Estimated by a model fitted to DFT

Calculations on the Pd_Si substitutional defect and one Li atom in an interstitial position on neighbouring sites in Si-I with ML-estimated HSE06 yield a binding energy in the neutral charge state of 0.97 eV.